Machine-learning estimates, not calculations

Calculations on a defect pair of substitutional aluminum on the hafnium site and substitutional silver on the hafnium site in monoclinic hafnium oxide (#14) with surrogate hybrid DFT (HSE06) (remark: shallow levels aren't counted) yield an ε(-2/-1) − E$_v$ of 1.21 eV.